Estimates for ideal, clean interfaces

Within ML-estimated r2SCAN+rVV10, Im-3m Cs(110) on Fm-3m YH2(110) is found to have a work of separation of 0.52 J/m². Within ML-estimated r2SCAN+rVV10, manganese arsenide (10-11) (P63/mmc) on a tungsten disulfide (0001) (P63/mmc) substrate (remark: this method failed a lab check: work of separation) is found to have a work of separation of 0.47 J/m². Within ML-estimated r2SCAN+rVV10, KSmS2 (10-14) (R-3m) on a cadmium sulfide (110) (F-43m) substrate is found to have a work of separation of 0.69 J/m². titanium aluminum carbide 312 (0001) (P63/mmc) on a titanium disulfide (0001) (P-3m1) substrate was studied in ML-estimated r2SCAN+rVV10 (remark: this method failed a lab check: work of separation), where its work of separation equals 3.56 J/m². Pnma BiCuS2(100) on Pnma MoO3(100) was studied in ML-estimated r2SCAN+rVV10, where its work of separation equals 0.45 J/m². niobium-germanium (100) (Pm-3n) on a PbTi3O7 (100) (P21/m) substrate was studied in ML-estimated r2SCAN+rVV10 (remark: this method failed a lab check: work of separation), where its work of separation equals 2.11 J/m². Within ML-estimated r2SCAN+rVV10, tungsten mononitride (10-10) (P-6m2) on a scandium monotelluride (10-11) (P63/mmc) substrate is found to have a work of separation of 2.01 J/m². Within ML-estimated r2SCAN+rVV10, R-3 SbI3(01-12) on Pnma Na2S5(011) is found to have a work of separation of 0.34 J/m². Within ML-estimated r2SCAN+rVV10, ditungsten carbide (101) covered by Al3Sc (111) (remark: this method has passed no lab check, and failed one on pairs that react) is found to have a work of separation of 3.5 J/m². magnesium fluoride (110) covered by ruthenium aluminide (110) was studied in ML-estimated r2SCAN+rVV10 (remark: this method failed a lab check: a work of adhesion's change between two substrates), where its work of separation equals 0.62 J/m². Within ML-estimated r2SCAN+rVV10, R32 Ni3S2(01-12) on Pbca PdS2(001) (remark: this method failed a lab check: work of separation) is found to have a work of separation of 1.36 J/m². Within ML-estimated r2SCAN+rVV10, niobium monoboride (111) (Cmcm) on a lead (100) (Fm-3m) substrate is found to have a work of separation of 1.86 J/m². I4/m Nb5Te4(100) on F-43m ScPtSb(110) was studied in ML-estimated r2SCAN+rVV10 (remark: this method failed a lab check: work of separation), where its work of separation equals 1 J/m². CaPtO3 (110) (Cmcm) on a rubidium hexachlorotellurate (110) (Fm-3m) substrate was studied in ML-estimated r2SCAN+rVV10, where its work of separation equals 0.98 J/m². Pt3Si (11-1) (C2/m) on a BaMg2Sb2 (0001) (P-3m1) substrate was studied in ML-estimated r2SCAN+rVV10 (remark: this method failed a lab check: work of separation), where its work of separation equals 1.92 J/m². Within ML-estimated r2SCAN+rVV10, P-6m2 ZrTe(10-11) on R-3m RbLaO2(0001) (remark: this method failed a lab check: work of separation) is found to have a work of separation of 0.25 J/m².